Approximate values from a learned model for materials that may not exist (not calculations)

At the ML-r2SCAN+rVV10 with HSE06 band edges level, orthorhombic LaAsTe(001) on monoclinic BaTi2O5(10-1) shows a valence offset (film less substrate) of 3.21 eV.
According to ML-r2SCAN+rVV10 with HSE06 band edges, tetragonal GeO2(100) on rhombohedral NaHoS2(0001) (remark: 4f levels left out) has a valence offset (film less substrate) of -3.61 eV.
At the ML-r2SCAN+rVV10 with HSE06 band edges level, hexagonal CdS(10-10) on tetragonal SrWO4(112), lattice match 2 shows a valence offset (film less substrate) of 2.16 eV.
At the ML-r2SCAN+rVV10 with HSE06 band edges level, hexagonal WS2(0001) on tetragonal CuBSe2(101) shows a valence offset (film less substrate) of -0.50 eV.
According to ML-r2SCAN+rVV10 with HSE06 band edges, Fm-3m PbSe(100) on I4/mmm K2HgO2(001) has a valence offset (film less substrate) of 1.04 eV.
At the ML-r2SCAN+rVV10 with HSE06 band edges level, tetragonal Y2Ge2O7(001) on trigonal SiO2(01-11), lattice match 2 shows a valence offset (film less substrate) of 0.34 eV.
At the ML-r2SCAN+rVV10 with HSE06 band edges level, monoclinic BiVO4(010) on tetragonal SnO2(100), lattice match 2 shows a valence offset (film less substrate) of 0.81 eV.
According to ML-r2SCAN+rVV10 with HSE06 band edges, I4/mmm Bi2O2Te(101) on P-3m1 BaMg2As2(0001) has a valence offset (film less substrate) of -0.22 eV.
According to ML-r2SCAN+rVV10 with HSE06 band edges, cubic NaBr(110) on tetragonal PtS(100) has a valence offset (film less substrate) of -2.51 eV.
At the ML-r2SCAN+rVV10 with HSE06 band edges level, Fm-3m RbCl(110) on Fd-3m C(100) shows a valence offset (film less substrate) of -0.86 eV.
At the ML-r2SCAN+rVV10 with HSE06 band edges level, hexagonal TlInS2(0001) on rhombohedral RbDyO2(0001) (remark: 4f levels left out) shows a valence offset (film less substrate) of 1.65 eV.
At the ML-r2SCAN+rVV10 with HSE06 band edges level, orthorhombic PbZrO3(011) on cubic Mg2Ge(110) shows a valence offset (film less substrate) of -3.00 eV.
According to ML-r2SCAN+rVV10 with HSE06 band edges, tetragonal Cu2CdSnTe4(001) on trigonal CaIr2P2(10-10) has a valence offset (film less substrate) of -0.31 eV.
According to ML-r2SCAN+rVV10 with HSE06 band edges, cubic PbSe(110) on cubic La2Hf2O7(110) has a valence offset (film less substrate) of 2.63 eV.
According to ML-r2SCAN+rVV10 with HSE06 band edges, trigonal HfS2(0001) on SiC(110) (F-43m) has a valence offset (film less substrate) of 0.03 eV.
According to ML-r2SCAN+rVV10 with HSE06 band edges, cubic GeTe(110) on orthorhombic Ca2Ga2O5(010) has a valence offset (film less substrate) of 3.19 eV.